Properties predicted by machine learning (not calculations)

crystal; symmetry; theory; vibrational free energy at 600 K [meV per atom]
orthorhombic LiBi(OH)4; Pbca; ML-r2SCAN; 70
trigonal Mn4Ta2O9; P-3c1; ML-r2SCAN; -60
rhombohedral Sr4TiO6; R-3c; ML-r2SCAN; -86
triclinic Li3Mg4Ti8CuO24; P-1; ML-r2SCAN; -20
rhombohedral C9H6N12Se4Zn4; R3m; ML-r2SCAN+rVV10; 40
CsEuGeS4; P212121; ML-r2SCAN+rVV10; -168
monoclinic Ca3Al2P4; C2/c; ML-r2SCAN+rVV10; -104
hexagonal NiIrRuAu; P63/mmc; ML-r2SCAN; -168